Neural-network predictions for known or invented materials

1. potassium lithium gallium oxide (KLi2GaO3) (Pnma, No. 62): ML-DFT-r2SCAN vibrational contribution to the free energy at 298 K 38 meV per atom